Estimates, from a fitted model

For each compound: ML-estimated refractive index; ML-estimated fundamental gap [electronvolts]; ML-estimated Debye temperature θ_D [K]; ML-estimated coefficient of thermal conductivity [W/(m K)]
WCdS3: 3.06, 1.35, 230, 3.39
CdHCl: 1.86, 4.27, 175, 1.36
Fe5In3O12: 2.29, 1.90, 503, 8.3
Fe0.7Zn0.2Mn0.02Co0.08O2H2: 1.76, 2.92, 450, 2.48
Pb0.4968Ba0.0552Cd0.273Sr0.175F2: 1.67, 5.45, 248, 0.67
PbPdS4: 3.62, 1.06, 210, 3.71
MgGeSeO6: 1.81, 4.76, 563, 6.9
NiCaO2: 2.10, 2.73, 529, 9.9
SrTiSn3O9: 2.06, 3.51, 478, 2.54
Ag2Cr2Sr2S2O15: 1.92, 2.12, 300, 1.31
Rb0.94Cs0.06Br: 1.56, 6.96, 134, 1.88
Co2Na6Te5H6O23: 1.73, 2.81, 403, 1.96
Ca0.02Sr0.98Br2: 1.74, 6.31, 175, 1.10
orthorhombic AlNaGeH2O5 (space group Imma): 1.61, 5.60, 530, 3.15
K1.94Cs0.06CoCl4: 1.58, 3.69, 207, 1.20
LaN0.8648P0.0752: 2.87, 1.17, 335, 2.76